N₆Sc₅Ti (C2/m) was studied in ML-GGA-PBEsol, where its intrinsic resistivity at 300 K equals 14.2 uOhm cm. Ga₂SrZn₂ (I4/mmm) was studied in ML-r²SCAN, where its intrinsic resistivity at 300 K equals 12.1 uOhm cm.